Estimated by a model fitted to DFT

| Compound | Case | Functional | Result |
|---|---|---|---|
| wurtzite BeO | W_Be-V_Be pair | estimated HSE06 | binding energy of the complex formed via W_Be(+1) + v_Be(-2) → W_Be–v_Be(-1) 1.73 eV |
| low quartz (SiO2) | 1NN complex of the Y_Si substitutional defect with the Be-on-Si substitution | ML-HSE06 | reaction energy gain for Be_Si(-1) + Y_Si(-1) → Be_Si–Y_Si(-2) 0.38 eV |